Estimates, from a fitted model

For each compound: ML-estimated elastic constant C12 [gigapascals]; ML-estimated hardness [GPa]
SnK$_4$SBr$_{12}$ | 9.8, 0.68
Zr$_{0.8}$Sc$_{0.2}$Rh$_{0.94}$ intermetallic | 123, 5.3
SmGa2Ir2C | 134, 6.6
Ti$_{0.61}$V$_{0.39}$ intermetallic | 100, 3.5
Nd$_{0.85}$Sm$_{0.15}$ intermetallic | 23.5, 0.51
Y$_{0.99}$Tb$_{0.01}$Ni$_2$B$_2$C | 150, 10
Al0.64In0.16Ni6.32As0.88 | 149, 4.1
LiCl$_{0.9}$Cu$_{0.1}$ | 21.6, 0.8
Hg$_3$Se$_2$S | 48.6, 0.43
cadmium nickel telluride CdNi$_2$Te$_3$ | 51, 2.2
Mn0.98Mg0.01Ca0.0099Zn0.0001CO3 | 94, 2.3
CrCo$_8$ intermetallic (I4/mmm, No. 139) | 85, 2.4
manganese cobalt oxide Mn$_{2.77}$Co$_{0.23}$O$_4$ | 111, 8.0
rubidium gallium selenide RbGaSe$_2$ | 15.2, 1.2
rubidium silver bismuth bromide Rb$_2$AgBiBr$_6$ | 18.4, 0.66
Tm0.02Tb1.98Ti2O7 (Fd-3m) | 127, 12